Properties predicted by machine learning.

When interstitial Mg in HfO2 (space group P21/c) (in the growth that favours it most) is calculated with ML-r2SCAN with HSE06 band edges (remark: further charges may be stable), the midgap formation energy is 0.0 eV.